Q: What does ML-r²SCAN+rVV10 shifted to the HSE06 gap give for K2LaUTe4 (P2/m)?
A: The ideal solar cell efficiency η (thickness L = 0.5 μm, direct absorption) is 28.3 %.

Q: What does ML-r²SCAN+rVV10 shifted to the HSE06 gap give for monoclinic Ga2H8MnN10 (P2_1, No. 4)?
A: The ideal solar cell efficiency η (thickness L = 0.5 μm, direct absorption) is 0.8 %.

Q: What does ML-r²SCAN+rVV10 shifted to the HSE06 gap give for monoclinic BaCa2PbF8 (P2/m, No. 10)?
A: The ideal solar cell efficiency η (thickness L = 0.5 μm, direct absorption) is 0.0 %.

Task: estimate the ML-r²SCAN shifted to the HSE06 gap result for cubic TiFeRuSi (F-43m, No. 216).
Answer: ideal solar cell efficiency η (thickness L = 0.5 μm, direct absorption) 21.6 %

Q: What does ML-r²SCAN shifted to the HSE06 gap give for triclinic Ba2Ru3O10 (P-1, No. 2)?
A: The ideal solar cell efficiency η (thickness L = 0.5 μm, direct absorption) is 28.8 %.

Q: What does ML-r²SCAN shifted to the HSE06 gap give for triclinic K2Be(NH2)4 (P-1, No. 2)?
A: The ideal solar cell efficiency η (thickness L = 0.5 μm, direct absorption) is 0.1 %.

Q: What does ML-r²SCAN+U shifted to the HSE06 gap give for triclinic Ti5Mg(SbO4)6 (P1, No. 1)?
A: The ideal solar cell efficiency η (thickness L = 0.5 μm, direct absorption) is 2.2 %.

Task: estimate the ML-r²SCAN+rVV10 shifted to the HSE06 gap result for monoclinic CsRbWSe4 (P2_1/m, No. 11).
Answer: ideal solar cell efficiency η (thickness L = 0.5 μm, direct absorption) 13.9 %

Q: What does ML-r²SCAN+rVV10 shifted to the HSE06 gap give for tetragonal SrAgAsO4 (I-4, No. 82)?
A: The ideal solar cell efficiency η (thickness L = 0.5 μm, direct absorption) is 0.1 %.

Q: What does ML-r²SCAN+rVV10 shifted to the HSE06 gap give for C32H22CuBr8I4P4 (P1)?
A: The ideal solar cell efficiency η (thickness L = 0.5 μm, direct absorption) is 7.3 %.

Task: estimate the ML-r²SCAN+rVV10 shifted to the HSE06 gap result for monoclinic La6KCl11 (C2/m, No. 12).
Answer: ideal solar cell efficiency η (thickness L = 0.5 μm, direct absorption) 18.7 %

Task: estimate the ML-r²SCAN shifted to the HSE06 gap result for orthorhombic V2SnF11 (Ibam, No. 72).
Answer: ideal solar cell efficiency η (thickness L = 0.5 μm, direct absorption) 3.5 %

Task: estimate the ML-r²SCAN+rVV10 shifted to the HSE06 gap result for SiSF2 (Pca21).
Answer: ideal solar cell efficiency η (thickness L = 0.5 μm, direct absorption) 0.0 %

Q: What does ML-r²SCAN+rVV10 shifted to the HSE06 gap give for PaP2O6F2 (P-3m1)?
A: The ideal solar cell efficiency η (thickness L = 0.5 μm, direct absorption) is 0.4 %.

Q: What does ML-r²SCAN shifted to the HSE06 gap give for trigonal YLaCF2 (P3m1, No. 156)?
A: The ideal solar cell efficiency η (thickness L = 0.5 μm, direct absorption) is 22.5 %.

Task: estimate the ML-r²SCAN+U+rVV10 shifted to the HSE06 gap result for monoclinic RbBiBr6 (C2/c, No. 15).
Answer: ideal solar cell efficiency η (thickness L = 0.5 μm, direct absorption) 17.2 %

Q: What does ML-r²SCAN+rVV10 shifted to the HSE06 gap give for cubic Cs2SBr6 (Fm-3m, No. 225)?
A: The ideal solar cell efficiency η (thickness L = 0.5 μm, direct absorption) is 11.6 %.

Q: What does ML-r²SCAN shifted to the HSE06 gap+SOC give for monoclinic K2NbBr4Cl2 (C2/m, No. 12)?
A: The ideal solar cell efficiency η (thickness L = 0.5 μm, direct absorption) is 12.9 %.

Q: What does ML-r²SCAN+rVV10 shifted to the HSE06 gap give for rhombohedral AcHI2 (R3m, No. 160)?
A: The ideal solar cell efficiency η (thickness L = 0.5 μm, direct absorption) is 0.0 %.

Q: What does ML-r²SCAN shifted to the HSE06 gap give for monoclinic KNbO2F2 (P2_1/c, No. 14)?
A: The ideal solar cell efficiency η (thickness L = 0.5 μm, direct absorption) is 0.0 %.

Q: What does ML-r²SCAN+rVV10 shifted to the HSE06 gap give for tetragonal Li2HgSiSe4 (I-42m, No. 121)?
A: The ideal solar cell efficiency η (thickness L = 0.5 μm, direct absorption) is 13.9 %.

Q: What does ML-r²SCAN+rVV10 shifted to the HSE06 gap give for orthorhombic Cs2NaInSb2 (Ibam, No. 72)?
A: The ideal solar cell efficiency η (thickness L = 0.5 μm, direct absorption) is 21.7 %.

Task: estimate the ML-r²SCAN shifted to the HSE06 gap result for cubic Er2ZnS4 (Fd-3m, No. 227).
Answer: ideal solar cell efficiency η (thickness L = 0.5 μm, direct absorption) 10.6 %

Task: estimate the ML-r²SCAN shifted to the HSE06 gap result for tetragonal CaZrN2 (I4_1/amd, No. 141).
Answer: ideal solar cell efficiency η (thickness L = 0.5 μm, direct absorption) 19.8 %